Estimated by a model fitted to DFT

Task: estimate the ML-r2SCAN+rVV10 result for In6S7(001) on a RbLaSe2(0001) substrate.
Answer: interfacial work of separation 0.25 J m⁻²